Calculated results with some random noise added

compound	space group	case	functional	remark	result
4H-SiC	P63mc	S at a site normally held by C immediately neighbouring substitutional Be on the Si site	approximate HSE06	-	energy lowering upon pairing, Be_Si(-1) + S_C(+2) → Be_Si–S_C(+1) 1.79 eV
diamond (C)	-	nearest-neighbour configuration of S on the C sublattice and S at a site normally held by C	approximate HSE06	-	binding energy (positive if they attract) (S_C(+1) + S_C(+1) → S_C–S_C(+2)) 0.13 eV
wurtzite GaN	P63mc	vacant N site in the first coordination shell of P substituting for N	approximate HSE06	-	binding energy of the -1 complex 1 eV
InGaZnO4	P2/m	Sn atom occupying a Ga site paired with a F atom at an interstitial site, an ordered alloy	approximate HSE06	F_i can rearrange into a lower defect	neutral binding energy 3.21 eV
α-quartz SiO2	-	N on O's site next to interstitial F	approximate HSE06	N_O–F_i can rearrange into a lower defect; F_i can rearrange into a lower defect	complex binding energy with E_F at mid-gap 0.62 eV
HfZrO4	Pc	C_O-W_Hf complex, an ordered alloy	approximate HSE06	-	binding energy (positive if they attract) (between neutral defects) 3.85 eV
sapphire (Al2O3)	-	Ca_Al substitutional defect immediately neighbouring the N-on-O substitution	approximate HSE06	Ca_Al–N_O(+5) may not be converged	binding energy (positive if they attract) (Ca_Al(+2) + N_O(+3) → Ca_Al–N_O(+5)) 2.22 eV
silicon	-	substitutional S on the Si site as a nearest neighbour of Sb substituting for Si	approximate HSE06	-	pair binding energy at total charge 0 1.17 eV
monoclinic HfO2	P21/c	Mg on Hf's site next to W on Hf's site	approximate HSE06	-	binding energy (positive if they attract) (Mg_Hf(-2) + W_Hf(-1) → Mg_Hf–W_Hf(-3)) -0.72 eV
α-BeO	-	vacant O site beside substitutional B on the Be sublattice	approximate HSE06	B_Be–v_O can rearrange into a lower defect	stabilization energy of the pair in B_Be(+1) + v_O(+2) → B_Be–v_O(+3) -1.41 eV
hexagonal La2O3	-	Al at a site normally held by La and the Zr_La substitutional defect side by side	approximate HSE06	the host may rearrange around Al_La–Zr_La(+2)	binding energy for Al_La(+1) + Zr_La(+1) → Al_La–Zr_La(+2) 0.4 eV
zinc-blende CdTe	-	Ga on Cd's site next to Na on Cd's site	approximate HSE06	-	binding energy with the Fermi level at the valence band's top 0.2 eV
baddeleyite (ZrO2)	-	complex of scandium in place of one zirconium atom and substitutional yttrium on the zirconium sublattice	approximate HSE06	the host may rearrange around Sc_Zr–Y_Zr(0)	neutral binding energy 1.47 eV
tetragonal SrTiO3	-	Nb at a site normally held by Ti and a vacancy on the O sublattice on neighbouring sites	approximate HSE06	sensitive to the host's soft mode; the perfect host can distort, which the reference lacks	binding energy (positive if they attract) (Nb_Ti(+1) + v_O(+2) → Nb_Ti–v_O(+3)) -0.5 eV
In0.5Ga0.5As, with In and Ga in alternate (001) planes (the real alloy is mostly random)	-	Zn_Ga substitutional defect next to the Be_Ga substitutional defect	approximate HSE06	-	reaction energy gain for Be_Ga(-1) + Zn_Ga(-1) → Be_Ga–Zn_Ga(-2) -0.54 eV
β-Ga2O3	C2/m	Fe on Ga's site next to interstitial H	approximate HSE06	-	binding energy (positive if they attract) (Fermi level at the host's own trapped hole's level) -0.27 eV
bixbyite In2O3	Ia-3	one Mo atom in place of a host In atom adjacent to the Mg-on-In substitution	approximate HSE06	-	neutral complex dissociation energy 2.02 eV
bulk hexagonal BN	-	Be on B's site next to C on N's site	approximate HSE06	-	binding energy associated with Be_B(0) + C_N(+1) → Be_B–C_N(+1) 0.35 eV
bulk 2H-WSe2	-	O_Se substitutional defect with Cl at a site normally held by Se as its nearest neighbour	approximate HSE06	-	association energy for Cl_Se(+1) + O_Se(0) → Cl_Se–O_Se(+1) 0.41 eV
HfSiO4	I41/amd	F_O-V_O complex	approximate HSE06	the host may rearrange around F_O(-1)	binding energy (positive if they attract) (F_O(-1) + v_O(0) → F_O–v_O(-1)) 0.17 eV
Ge-I	-	B_Ge-H_i complex	approximate HSE06	-	binding energy for all-neutral constituents 1.62 eV
beta-Si3N4	P63/m	Al on Si's site next to O on N's site	approximate HSE06	-	binding energy of the pair in charge state 0 0.94 eV
B4 ZnO	-	Cu on Zn's site next to a vacancy of O	approximate HSE06	-	binding energy when E_F lies at the valence band's top 0.68 eV
wurtzite AlN	-	nearest-neighbor pair of silicon substituting for aluminum and calcium replacing an aluminum atom	approximate HSE06	-	binding energy (positive if they attract) (between neutral defects) 5.23 eV
bixbyite Y2O3	-	Si at a site normally held by Y and an extra H atom between lattice sites on neighbouring sites	approximate HSE06	-	binding energy of the +2 complex 0.29 eV
zinc-blende GaAs	-	substitutional indium on the gallium sublattice paired with nitrogen in place of one arsenic atom	approximate HSE06	-	binding energy (positive if they attract) (Fermi level at the conduction band's bottom) -0.12 eV
SiGe, ordered as zinc blende (the real alloy is random)	-	one O atom in an interstitial position directly beside the Sn_Ge substitutional defect	approximate HSE06	Sn_Ge–O_i(0) can rearrange into a lower defect; Sn_Ge(0) can rearrange into a lower defect	reaction energy gain for Sn_Ge(0) + O_i(0) → Sn_Ge–O_i(0) -0.21 eV